Surrogate-model predictions (not first-principles results)

Q: What does ML-r²SCAN give for Pd<sub>2</sub>Hf<sub>3</sub>Y<sub>5</sub> (C2/c)?
A: The ρλ is 30.7 ×10⁻¹⁶ Ω m².

Q: What does ML-r²SCAN give for Cu<sub>6</sub>Al<sub>5</sub>Mn<sub>4</sub>Ta<sub>5</sub> (P2<sub>1</sub>/c)?
A: The light transmittance τ<sub>v</sub> of a 10 nm layer is 19.8 %.

Q: What does ML-r²SCAN give for SrRh<sub>2</sub>Sc<sub>2</sub> (C2/c)?
A: The lowest free-carrier plasma energy is 1.99 eV.

Task: estimate the ML-r²SCAN result for AuNa (P6<sub>3</sub>/mmc).
Answer: 450 nm reflectance 42.4 %